Surrogate-model predictions

Q: What does ML-r²SCAN+rVV10 give for cubic Laves phase ZrW2(110) on hexagonal ZrB2(0001)?
A: The work of separation (WoS) is 6.25 J m⁻².

Q: What does ML-r²SCAN+rVV10 give for Fm-3m Ca(111) on P63/mmc Ti3Al(0001)?
A: The work of separation (WoS) is 2.16 J m⁻².

Q: What does ML-r²SCAN+rVV10 give for cubic LaPb3(110) on cubic TiN(100)?
A: The work of separation (WoS) is 0.98 J m⁻².

Q: What does ML-r²SCAN+rVV10 give for Im-3m Ta(100) on P4/mmm FePd(101)?
A: The work of separation (WoS) is 3.97 J m⁻².

Task: estimate the ML-r²SCAN+rVV10 result for antiperovskite Ti3InN(110) on cubic Sr3SnO(110).
Answer: work of separation (WoS) 1.64 J m⁻²

Q: What does ML-r²SCAN+rVV10 give for tetragonal CdSiAs2(110) on orthorhombic BiInO3(100)?
A: The work of separation (WoS) is 1.39 J m⁻².

Task: estimate the ML-r²SCAN+rVV10 result for cubic FeCo(110) on hexagonal Re(0001).
Answer: work of separation (WoS) 4.86 J m⁻²

Task: estimate the ML-r²SCAN+rVV10 result for cubic LaH2(110) on cubic Fe(111).
Answer: work of separation (WoS) 1.97 J m⁻²